Q: What does ML-r²SCAN+rVV10 give for C28H26N4NiS4 (space group P-1)?
A: The effective mass of a hole (m*<sub>h</sub>) is 14.2 mₑ.

Q: What does ML-r²SCAN+rVV10 give for Cu<sub>3</sub>InO<sub>3</sub> (space group Pnna)?
A: The effective mass of a hole (m*<sub>h</sub>) is 3.09 mₑ.

Task: estimate the ML-r²SCAN+U result for MgO<sub>7</sub>Tb<sub>3</sub> (space group Ama2).
Answer: effective mass of a hole (m*<sub>h</sub>) 3.6 mₑ

Task: estimate the ML-DFT-r2SCAN result for In<sub>2</sub>O<sub>6</sub>W (space group Pnnm).
Answer: effective mass of a hole (m*<sub>h</sub>) 4.1 mₑ

Task: estimate the ML-DFT-r2SCAN result for 6H-perovskite Ba<sub>3</sub>CuO<sub>9</sub>Ru<sub>2</sub> (space group Cmcm).
Answer: effective mass of a hole (m*<sub>h</sub>) 5.8 mₑ

Q: What does ML-DFT-r2SCAN give for CsHS2O7 (space group P-1)?
A: The effective mass of a hole (m*<sub>h</sub>) is 23.2 mₑ.

Task: estimate the ML-r²SCAN+rVV10 result for H<sub>3</sub>LiO<sub>2</sub> (space group I4cm).
Answer: effective mass of a hole (m*<sub>h</sub>) 6.7 mₑ

Task: estimate the ML-DFT-r2SCAN result for Ba4BiIr2O10 (space group Cmc21).
Answer: effective mass of a hole (m*<sub>h</sub>) 5.8 mₑ

Q: What does ML-r²SCAN+rVV10 give for AcK<sub>3</sub>Se<sub>3</sub> (space group C2/m)?
A: The effective mass of a hole (m*<sub>h</sub>) is 3.7 mₑ.

Task: estimate the ML-r²SCAN+rVV10 result for InMnScSe<sub>3</sub> (space group P2<sub>1</sub>/m).
Answer: effective mass of a hole (m*<sub>h</sub>) 0.90 mₑ

Q: What does ML-r²SCAN+rVV10 give for C<sub>11</sub>H<sub>15</sub>N<sub>3</sub>OS (space group P-1)?
A: The effective mass of a hole (m*<sub>h</sub>) is 9.3 mₑ.

Task: estimate the ML-r²SCAN+rVV10 result for S<sub>4</sub>TaY (space group P-1).
Answer: effective mass of a hole (m*<sub>h</sub>) 1.33 mₑ

Q: What does ML-r²SCAN+rVV10 give for Ba<sub>2</sub>CaSnTe<sub>4</sub> (space group R3m)?
A: The effective mass of a hole (m*<sub>h</sub>) is 0.84 mₑ.

Q: What does ML-DFT-r2SCAN give for LaP<sub>5</sub>O<sub>14</sub> (lanthanum pentaphosphate) (space group P2<sub>1</sub>/c)?
A: The effective mass of a hole (m*<sub>h</sub>) is 21.1 mₑ.

Q: What does ML-r²SCAN+rVV10 give for AuBaSe<sub>2</sub>TeY (space group C2/m)?
A: The effective mass of a hole (m*<sub>h</sub>) is 0.45 mₑ.

Q: What does ML-DFT-r2SCAN give for CeLiO<sub>3</sub>Rb (space group P2<sub>1</sub>/m)?
A: The effective mass of a hole (m*<sub>h</sub>) is 5.9 mₑ.

Task: estimate the ML-DFT-r2SCAN result for O<sub>4</sub>PbSr<sub>3</sub> (space group Pmn2<sub>1</sub>).
Answer: effective mass of a hole (m*<sub>h</sub>) 0.97 mₑ

Q: What does ML-DFT-r2SCAN give for O<sub>8</sub>P<sub>2</sub>Sr<sub>2</sub>Ti (space group P4<sub>2</sub>/nmc)?
A: The effective mass of a hole (m*<sub>h</sub>) is 8.6 mₑ.

Q: What does ML-r²SCAN+rVV10 give for C<sub>2</sub>CuF<sub>12</sub>Fe<sub>2</sub>HfO<sub>4</sub> (space group C2/c)?
A: The effective mass of a hole (m*<sub>h</sub>) is 18.9 mₑ.

Task: estimate the ML-DFT-r2SCAN result for CsF<sub>6</sub>TiV (space group P-1).
Answer: effective mass of a hole (m*<sub>h</sub>) 21.0 mₑ

Task: estimate the ML-DFT-r2SCAN result for BaO<sub>20</sub>Rb<sub>6</sub>Si<sub>8</sub> (space group P4/mbm).
Answer: effective mass of a hole (m*<sub>h</sub>) 11.0 mₑ

Task: estimate the ML-r²SCAN+rVV10 result for KF·2H<sub>2</sub>O (space group Pmc2<sub>1</sub>).
Answer: effective mass of a hole (m*<sub>h</sub>) 9.7 mₑ

Task: estimate the ML-r²SCAN+rVV10 result for C<sub>8</sub>H<sub>12</sub>ClNO<sub>2</sub> (space group Cc).
Answer: effective mass of a hole (m*<sub>h</sub>) 9.4 mₑ

Task: estimate the ML-r²SCAN+rVV10 result for Sc2S2ICl (space group Pmm2).
Answer: effective mass of a hole (m*<sub>h</sub>) 0.58 mₑ

Q: What does ML-r²SCAN+rVV10 give for KNaSeS (space group Pbcn)?
A: The effective mass of a hole (m*<sub>h</sub>) is 1.65 mₑ.

Q: What does ML-r²SCAN+U+rVV10 give for As<sub>2</sub>Co<sub>2</sub>O<sub>15</sub>Sr<sub>3</sub>Tc (space group R3m)?
A: The effective mass of a hole (m*<sub>h</sub>) is 6.0 mₑ.

Task: estimate the ML-r²SCAN+rVV10 result for AlCsF<sub>6</sub>Zn (space group Cmm2).
Answer: effective mass of a hole (m*<sub>h</sub>) 6.6 mₑ

Q: What does ML-r²SCAN+U give for F<sub>5</sub>GaMg (space group P2<sub>1</sub>2<sub>1</sub>2<sub>1</sub>)?
A: The effective mass of a hole (m*<sub>h</sub>) is 18.2 mₑ.

Q: What does ML-r²SCAN+rVV10 give for RbKSnS3 (space group Pm)?
A: The effective mass of a hole (m*<sub>h</sub>) is 2.17 mₑ.

Task: estimate the ML-DFT-r2SCAN result for Pr7InNb8O32 (space group C2).
Answer: effective mass of a hole (m*<sub>h</sub>) 4.8 mₑ

Q: What does ML-DFT-r2SCAN give for La2H4S (space group R-3m)?
A: The effective mass of a hole (m*<sub>h</sub>) is 0.54 mₑ.

Q: What does ML-DFT-r2SCAN give for H<sub>13</sub>IrOsPbRb<sub>4</sub> (space group P2<sub>1</sub>/m)?
A: The effective mass of a hole (m*<sub>h</sub>) is 15.3 mₑ.